ML-r2SCAN shifted to the HSE06 gap predicts that Cl8GdLa23O32 in P4mm has a refractive index nc at 589 nm of 2.0.